Within ML-r2SCAN+rVV10, hexagonal Mg(10-10) deposited on cubic CdF2(111) (remark: this method failed a lab check) is found to have a work per unit area to separate the interface into two free surfaces of 1.49 J m⁻². Within ML-r2SCAN+rVV10, tetragonal MoSi2(110) deposited on cubic PtSn2(111) (remark: this method failed a lab check) is found to have a work per unit area to separate the interface into two free surfaces of 1.67 J m⁻². Within ML-r2SCAN+rVV10, R-3m RbDyS2(11-20) on P-3m1 Ba3MgNb2O9(11-20) (remark: this method failed a lab check) is found to have a work per unit area to separate the interface into two free surfaces of 1.00 J m⁻². tetragonal PrSF(001) deposited on cubic Mg2Sn(110) was studied in ML-r2SCAN+rVV10 (remark: this method failed a lab check), where its work per unit area to separate the interface into two free surfaces equals 0.72 J m⁻². Within ML-r2SCAN+rVV10, α-Ti3AlC2(0001) deposited on tetragonal CuInS2(110) (remark: this method failed a lab check) is found to have a work per unit area to separate the interface into two free surfaces of 3.26 J m⁻². P3221 SiO2(10-10) on Pm-3m CaHg(111) was studied in ML-r2SCAN+rVV10 (remark: this method failed a lab check), where its work per unit area to separate the interface into two free surfaces equals 2.73 J m⁻². Within ML-r2SCAN+rVV10, monoclinic YTaO4(010) deposited on orthorhombic Ag3Sn(100) (remark: this method failed a lab check) is found to have a work per unit area to separate the interface into two free surfaces of 0.60 J m⁻². cubic LaPb3(100) deposited on tetragonal Ba3SiO5(112), lattice match 2 was studied in ML-r2SCAN+rVV10 (remark: this method failed a lab check), where its work per unit area to separate the interface into two free surfaces equals 0.85 J m⁻². rhombohedral CdCl2(0001) deposited on tetragonal SnO2(110) was studied in ML-r2SCAN+rVV10 (remark: this method failed a lab check), where its work per unit area to separate the interface into two free surfaces equals 0.28 J m⁻². cubic LaSe(100) deposited on rhombohedral BiFeO3(11-20) was studied in ML-r2SCAN+rVV10 (remark: this method failed a lab check), where its work per unit area to separate the interface into two free surfaces equals 2.33 J m⁻². orthorhombic RuGa2(001) deposited on vacancy-ordered double perovskite Cs2ZrCl6(111) was studied in ML-r2SCAN+rVV10 (remark: this method failed a lab check), where its work per unit area to separate the interface into two free surfaces equals 0.34 J m⁻². Within ML-r2SCAN+rVV10, hexagonal Ti2GaC(0001) deposited on rhombohedral CaCO3(0001) (remark: this method failed a lab check) is found to have a work per unit area to separate the interface into two free surfaces of 2.31 J m⁻². Within ML-r2SCAN+rVV10, Pm-3m ZrRh3(111) on P21/c Pb2O3(100) (remark: this method failed a lab check) is found to have a work per unit area to separate the interface into two free surfaces of 2.46 J m⁻². Within ML-r2SCAN+rVV10, P63/mmc MoTe2(0001) on P3121 GeO2(10-11) (remark: this method failed a lab check) is found to have a work per unit area to separate the interface into two free surfaces of 0.36 J m⁻². Within ML-r2SCAN+rVV10, hexagonal Mg(0001) deposited on tetragonal TaO2(100), lattice match 3 (remark: this method failed a lab check) is found to have a work per unit area to separate the interface into two free surfaces of 1.15 J m⁻². cubic Ca3SnO(110) deposited on cubic ZnS(110) was studied in ML-r2SCAN+rVV10 (remark: this method failed a lab check), where its work per unit area to separate the interface into two free surfaces equals 0.88 J m⁻². I4/mcm Ta2Si(211) on P-4m2 InGaSb2(100) [zincblende (110)] was studied in ML-r2SCAN+rVV10 (remark: this method failed a lab check), where its work per unit area to separate the interface into two free surfaces equals 1.99 J m⁻². hexagonal MoS2(0001) deposited on SiC(110) (F-43m) was studied in ML-r2SCAN+rVV10 (remark: this method failed a lab check), where its work per unit area to separate the interface into two free surfaces equals 0.37 J m⁻². R-3m CdCN2(11-20) on Fd-3m ZnGa2O4(111) was studied in ML-r2SCAN+rVV10 (remark: this method failed a lab check), where its work per unit area to separate the interface into two free surfaces equals 1.89 J m⁻². Within ML-r2SCAN+rVV10, Pnma ScAlO3(001) on I41/a HfGeO4(001) (remark: this method failed a lab check) is found to have a work per unit area to separate the interface into two free surfaces of 2.48 J m⁻². rock-salt PaN(100) deposited on hexagonal Zr5Ge3(10-10) was studied in ML-r2SCAN+rVV10 (remark: this method failed a lab check), where its work per unit area to separate the interface into two free surfaces equals 2.96 J m⁻². cubic GaAs(110) deposited on tetragonal Ba2ZrO4(001), lattice match 2 was studied in ML-r2SCAN+rVV10 (remark: this method failed a lab check), where its work per unit area to separate the interface into two free surfaces equals 0.50 J m⁻². Pca21 ZrO2(110) on P63/mmc InGaO3(0001) was studied in ML-r2SCAN+rVV10 (remark: this method failed a lab check), where its work per unit area to separate the interface into two free surfaces equals 2.06 J m⁻². Cmcm SrSn(111) on Fm-3m LiCl(100) was studied in ML-r2SCAN+rVV10 (remark: this method failed a lab check), where its work per unit area to separate the interface into two free surfaces equals 0.33 J m⁻².